Estimates for ideal, clean interfaces

With estimated r2SCAN+rVV10, we obtain for a WC(11$\bar{2}$0)/PbBrF(001) stack (remark: this method failed a lab check: work of separation) a work per unit area to separate the interface into two free surfaces of 0.93 J/m2.

Calculations on an ErMg(110)/Cu(100) stack with estimated r2SCAN+rVV10 yield a work per unit area to separate the interface into two free surfaces of 2.95 J/m2.

Calculations on I-42m Cu2CdGeSe4(103) on Pm-3m CsCl(110) with estimated r2SCAN+rVV10 yield a work per unit area to separate the interface into two free surfaces of 0.31 J/m2.

With estimated r2SCAN+rVV10, we obtain for a Sc$_{2}$O$_{2}$S(0001)/Ca$_{5}$P$_{3}$O$_{12}$F(0001) stack a work per unit area to separate the interface into two free surfaces of 0.71 J/m2.

With estimated r2SCAN+rVV10, we obtain for a body-centered cubic W(100)/Li(110) stack a work per unit area to separate the interface into two free surfaces of 2.28 J/m2.

Calculations on I4/mmm TiGa3(001) on P-62m TaN(10-10) with estimated r2SCAN+rVV10 yield a work per unit area to separate the interface into two free surfaces of 3.83 J/m2.

With estimated r2SCAN+rVV10, we obtain for P42/mnm MoO2(001) on Pnma ZrPtGe(100) a work per unit area to separate the interface into two free surfaces of 3.57 J/m2.

Calculations on a SmRh(100)/PdSi(011) stack with estimated r2SCAN+rVV10 yield a work per unit area to separate the interface into two free surfaces of 3.74 J/m2.

Calculations on a Pt(111)/TiRu(110) stack with estimated r2SCAN+rVV10 yield a work per unit area to separate the interface into two free surfaces of 5.71 J/m2.

With estimated r2SCAN+rVV10, we obtain for Rh(001) on Ti-ended Ti5Si3(0001) (Mn5Si3 structure) (remark: this method has passed no lab check, and failed one on pairs that react) a reversible work per unit area to separate the interface into two free surfaces of 5.59 J/m2.

Calculations on Rh(001)/B-terminated ReB$_{2}$(0001) with estimated r2SCAN+rVV10 (remark: this method has passed no lab check, and failed one on pairs that react) yield a reversible work per unit area to separate the interface into two free surfaces of 4.6 J/m2.

With estimated r2SCAN+rVV10, we obtain for I4/m Zr5Te4(110) on Fd-3m LaRh2(100) a work per unit area to separate the interface into two free surfaces of 2.05 J/m2.

With estimated r2SCAN+rVV10, we obtain for a ZrIr$_{3}$(100)/Ni$_{2}$Si(001) stack a work per unit area to separate the interface into two free surfaces of 4.82 J/m2.

Calculations on a Cr$_{3}$C$_{2}$(101)/rhombohedral MoS$_{2}$(0001) stack with estimated r2SCAN+rVV10 (remark: this method failed a lab check: work of separation) yield a work per unit area to separate the interface into two free surfaces of 1.12 J/m2.

With estimated r2SCAN+rVV10, we obtain for a Rh(111)/Ti$_{5}$Se$_{4}$(100) stack a work per unit area to separate the interface into two free surfaces of 2.41 J/m2.